Machine-learning estimates, not calculations

LaMg$_{3}$ (110) on top of SiS$_{2}$ (010) by ML-predicted r2SCAN+rVV10 (remark: this method failed a lab check: work of separation) -> ideal work of separation 0.3 J m⁻²
Fm-3m TbAs(100) on Fm-3m TaN(100) by ML-predicted r2SCAN+rVV10 -> ideal work of separation 1.5 J m⁻²
In (101) on top of MnPt (110) by ML-predicted r2SCAN+rVV10 -> ideal work of separation 2.4 J m⁻²
Fd-3m YNi2(110) on I-42d ZnSnAs2(110) by ML-predicted r2SCAN+rVV10 (remark: this method failed a lab check: work of separation) -> ideal work of separation 2.5 J m⁻²
I41md TaP(101) on I-42m Cu2ZnSiTe4(001) by ML-predicted r2SCAN+rVV10 (remark: this method failed a lab check: work of separation) -> ideal work of separation 1.3 J m⁻²
HfC (100) on top of Tm (0001) by ML-predicted r2SCAN+rVV10 -> ideal work of separation 2.7 J m⁻²
K$_{2}$Te (111) on top of Bi$_{2}$MoO$_{6}$ (120) by ML-predicted r2SCAN+rVV10 -> ideal work of separation 0.6 J m⁻²
Ce (111) on OsO$_{2}$ (110) (rutile structure) by ML-predicted r2SCAN+rVV10 (remark: this method has passed no lab check, and failed one on pairs that react) -> ideal work of separation 4.9 J m⁻²
BaAg$_{2}$ (121) on top of YB$_{2}$ (11$\bar{2}$0) by ML-predicted r2SCAN+rVV10 -> ideal work of separation 1.8 J m⁻²
P4/mmm TiAl(110) on R-3m Pt3Te4(0001) by ML-predicted r2SCAN+rVV10 -> ideal work of separation 1.5 J m⁻²
monoclinic ZrO$_{2}$ (110) on top of FeF$_{2}$ (101) by ML-predicted r2SCAN+rVV10 -> ideal work of separation 1.3 J m⁻²
ZrSiS (001) on top of ZrSi (001) by ML-predicted r2SCAN+rVV10 -> ideal work of separation 1.3 J m⁻²
Pd$_{4}$S (100) on top of monoclinic HfZrO$_{4}$ (102) [ferroelectric hafnia (210)] by ML-predicted r2SCAN+rVV10 (remark: this method failed a lab check: work of separation) -> ideal work of separation 1.6 J m⁻²
Be (0001) on top of AgCoO$_{2}$ (0001) by ML-predicted r2SCAN+rVV10 (remark: this method failed a lab check: work of separation) -> ideal work of separation 2.4 J m⁻²
P63/mmc Pt2Si3(0001) on P213 PdGa(110) by ML-predicted r2SCAN+rVV10 -> ideal work of separation 2.4 J m⁻²
Ag(111) on SiO2(110) (rutile structure) by ML-predicted r2SCAN+rVV10 (remark: this method failed a lab check: a work of adhesion's change between two substrates) -> ideal work of separation 0.7 J m⁻²
Fm-3m Al(110) on P-3m1 Ta2C(01-11) by ML-predicted r2SCAN+rVV10 -> ideal work of separation 3.1 J m⁻²
CoSi$_{2}$ (110) on top of MgPd (100) by ML-predicted r2SCAN+rVV10 -> ideal work of separation 3.3 J m⁻²
CuInSe$_{2}$ (101) on top of MgI$_{2}$ (0001) by ML-predicted r2SCAN+rVV10 -> ideal work of separation 0.2 J m⁻²
Pnnm Pd2B(010) on Fm-3m ThSe(100) by ML-predicted r2SCAN+rVV10 -> ideal work of separation 2 J m⁻²
SiO$_{2}$ (001) [I$\bar{4}$2d] on top of Ca$_{4}$Bi$_{2}$O (001) by ML-predicted r2SCAN+rVV10 -> ideal work of separation 2.1 J m⁻²
NbAu$_{2}$ (10$\bar{1}$0) on top of Mo$_{5}$Si$_{3}$ (110) by ML-predicted r2SCAN+rVV10 -> ideal work of separation 4.5 J m⁻²
CuS$_{2}$ (100) on top of NbRh$_{3}$ (100) by ML-predicted r2SCAN+rVV10 -> ideal work of separation 3.1 J m⁻²
SrCaSi (001) on top of ZnSnF$_{6}$ (01$\bar{1}$2) by ML-predicted r2SCAN+rVV10 -> ideal work of separation 2.1 J m⁻²
Sm$_{2}$O$_{2}$Se (01$\bar{1}$1) on top of NaYS$_{2}$ (10$\bar{1}$4) by ML-predicted r2SCAN+rVV10 -> ideal work of separation 1 J m⁻²
I4/mcm CoSn2(110) on Fm-3m ZrO2(110) by ML-predicted r2SCAN+rVV10 (remark: this method failed a lab check: work of separation) -> ideal work of separation 0.8 J m⁻²
TmIn$_{3}$ (100) on top of LuMg (111) by ML-predicted r2SCAN+rVV10 -> ideal work of separation 2.4 J m⁻²
Rh (100) on top of LaPb$_{3}$ (100) by ML-predicted r2SCAN+rVV10 -> ideal work of separation 3.4 J m⁻²
Cu3Au(111) on Al-ended Ta2AlC(0001) (211 MAX structure) by ML-predicted r2SCAN+rVV10 (remark: this method has passed no lab check, and failed one on pairs that react) -> ideal work of separation 3.3 J m⁻²
ZrGe$_{2}$ (010) on top of ScPd$_{3}$ (110) by ML-predicted r2SCAN+rVV10 -> ideal work of separation 3.4 J m⁻²
Fm-3m Pd(111) on Cmcm YGe(001) by ML-predicted r2SCAN+rVV10 -> ideal work of separation 3.5 J m⁻²
Pnma ZrPtGe(100) on I4/mmm Pt2Si(100) by ML-predicted r2SCAN+rVV10 -> ideal work of separation 3.9 J m⁻²